Estimated by a model fitted to DFT

Task: estimate the surrogate r2SCAN+rVV10 result for a film of LaMg(100) on YbIn(100).
Answer: interfacial work of separation 2.1 J/m^2